According to ML-r2SCAN meta-GGA, monoclinic Nb₆GaBO₁₈ (C2) has a total integrated IR intensity of 47485 km/mol.
At the ML-r2SCAN meta-GGA level, trigonal MgZn₄Se₅ (magnesium zinc selenide) (P3m1) shows a total integrated IR intensity of 1951 km/mol.
At the ML-r2SCAN meta-GGA level, Ca3Zn2O5 (Pbam) shows a total integrated IR intensity of 6464 km/mol.
At the ML-r2SCAN meta-GGA level, monoclinic Sr₄TiO₆ (strontium titanium oxide) (Cc) shows a total integrated IR intensity of 8879 km/mol.
At the ML-r2SCAN+rVV10 and r2SCAN level, tetragonal Ga₄P₃As (I4̄2m) shows a total integrated IR intensity of 2261 km/mol.
According to ML-r2SCAN+U and HSE06, trigonal MgNi₂F₆ (magnesium nickel fluoride) (P3̄1m) has a total integrated IR intensity of 2191 km/mol.
According to ML-r2SCAN+rVV10 and r2SCAN, rhombohedral SrCa₃MgZnAs₄ (R3m) has a total integrated IR intensity of 3224 km/mol.
According to ML-r2SCAN meta-GGA, Sr2YTaO6 (I4/m) has a total integrated IR intensity of 11065 km/mol.
According to ML-r2SCAN meta-GGA, tetragonal Cu₂InBTe₄ (I4̄) has a total integrated IR intensity of 1242 km/mol.
According to ML-r2SCAN and HSE06, Y6In2Ni2Te7S7 (P63) has a total integrated IR intensity of 7596 km/mol.
According to ML-r2SCAN meta-GGA, Nb6Al10ZnO31 (I-4c2) has a total integrated IR intensity of 41460 km/mol.
According to ML-r2SCAN+rVV10 and r2SCAN, triclinic C₃₂H₂₀N₄ (P1̄) has a total integrated IR intensity of 2248 km/mol.
According to ML-r2SCAN+U and HSE06, CaLaMnTcO6 (P1) has a total integrated IR intensity of 11210 km/mol.
At the ML-r2SCAN meta-GGA level, monoclinic SrYSc₂CI₂F₅ (Cm) shows a total integrated IR intensity of 7043 km/mol.
According to ML-r2SCAN meta-GGA, monoclinic Zr₄SeSO₆ (Cm) has a total integrated IR intensity of 14719 km/mol.
According to ML-r2SCAN and HSE06, Ca3Y4O9 (R3) has a total integrated IR intensity of 13470 km/mol.